Q: What does ML-r²SCAN+rVV10 with HSE06 band edges give for the Nb₃Pt(111) [Pm-3n]/AlGaN₂(100) [Pmc2₁] [wurtzite (11-20)] interface (remark: this method failed a lab check)?
A: The Ec − EF at the interface is 1.8 eV.